Calculated results with some random noise added

With approximate HSE06, we obtain for beryllium replacing gallium complexed with germanium replacing gallium (Be_Ga–Ge_Ga) in beta-gallia in C2/m an E_bind (Be_Ga⁻ + Ge_Ga⁺ ⇌ (Be_Ga–Ge_Ga)⁰, positive = bound) of 0.33 eV.

Calculations on F on S's site next to W on Mo's site in 2H-MoS2 in P63/mmc with approximate HSE06 yield an E_bind (F_S⁻ + W_Mo⁰ ⇌ (F_S–W_Mo)⁻, positive = bound) of 0.03 eV.

With approximate HSE06, we obtain for phosphorus on a lattice site complexed with silicon on a lattice site (P_Ge–Si_Ge) in germanium an E_bind (neutral pair from neutral constituents, positive = bound) of 0.61 eV.

Calculations on chlorine replacing oxygen complexed with sodium replacing copper (Cl_O–Na_Cu) in cuprite (dicopper oxide) with approximate HSE06 yield an E_bind (neutral pair from neutral constituents, positive = bound) of 0.32 eV.

With approximate HSE06, we obtain for fluorine replacing oxygen complexed with an interstitial hydrogen atom (F_O–H_i) in rhombohedral perovskite lanthanum aluminum oxide an E_bind (EF at the VBM, positive = bound) of -0.01 eV.

With approximate HSE06, we obtain for carbon replacing arsenic complexed with nitrogen replacing arsenic (C_As–N_As) in gallium monoarsenide an E_bind (neutral pair from neutral constituents, positive = bound) of -0.09 eV.

With approximate HSE06, we obtain for aluminum replacing silicon complexed with gallium replacing silicon (Al_Si–Ga_Si) in alpha-quartz silicon(IV) oxide an E_bind (Al_Si⁻ + Ga_Si⁰ ⇌ (Al_Si–Ga_Si)⁻, positive = bound) of 0.76 eV.

With approximate HSE06, we obtain for indium on a lattice site complexed with an interstitial hydrogen atom (In_Si–H_i) in elemental silicon an E_bind (EF at the VBM, positive = bound) of 0.94 eV.

With approximate HSE06, we obtain for phosphorus replacing selenium complexed with phosphorus replacing selenium (P_Se–P_Se) in 2H-tungsten(IV) selenide (remark: P_Se–P_Se(0) has its parts in two layers) an E_bind (EF at the VBM, positive = bound) of 0.47 eV.

Calculations on carbon replacing silicon complexed with a missing silicon atom (C_Si–v_Si) in β-trisilicon tetranitride with approximate HSE06 (remark: some electrons of C_Si–v_Si(-6) may be the host's own; C_Si–v_Si(-6) may not be converged; C_Si–v_Si can rearrange into a lower defect; v_Si(-4) may not be converged; v_Si can rearrange into a lower defect) yield an E_bind (C_Si²⁻ + v_Si⁴⁻ ⇌ (C_Si–v_Si)⁶⁻, positive = bound) of -1.1 eV.

With approximate HSE06, we obtain for arsenic replacing nitrogen complexed with carbon replacing nitrogen (As_N–C_N) in gallium mononitride an E_bind (neutral pair from neutral constituents, positive = bound) of 0.31 eV.

With approximate HSE06, we obtain for fluorine replacing oxygen complexed with hafnium replacing lanthanum (F_O–Hf_La) in hexagonal lanthanum(III) oxide in P-3m1 an E_bind (F_O⁺ + Hf_La⁺ ⇌ (F_O–Hf_La)²⁺, positive = bound) of 0.19 eV.

Calculations on nitrogen replacing oxygen complexed with zirconium replacing scandium (N_O–Zr_Sc) in cubic scandium(III) oxide in Ia-3 with approximate HSE06 yield an E_bind (neutral pair from neutral constituents, positive = bound) of 3.61 eV.

With approximate HSE06, we obtain for silicon replacing gallium complexed with an oxygen interstitial (Si_Ga–O_i) in indium gallium zinc oxide in P2/m (ordered alloy phase) an E_bind (Si_Ga⁺ + O_i⁺ ⇌ (Si_Ga–O_i)²⁺, positive = bound) of -0.12 eV.

With approximate HSE06, we obtain for silicon replacing hafnium complexed with tungsten replacing hafnium (Si_Hf–W_Hf) in baddeleyite-type hafnium dioxide an E_bind (EF at midgap, positive = bound) of 0.93 eV.

With approximate HSE06, we obtain for titanium replacing hafnium complexed with yttrium replacing zirconium (Ti_Hf–Y_Zr) in hafnium zirconate in Pc (ordered alloy phase) an E_bind (Ti_Hf⁻ + Y_Zr⁻ ⇌ (Ti_Hf–Y_Zr)²⁻, positive = bound) of -0.59 eV.